A fitted model's guesses for materials that may not exist

formula & symmetry & method & result \\
\hline
Ba2Ni3ZnSn4 & Fmmm & ML-r2SCAN & K$_{0}$ 63 GPa \\
GaBePSe & R3m, rhombohedral & ML-r2SCAN & enthalpy of formation -0.69 eV/atom \\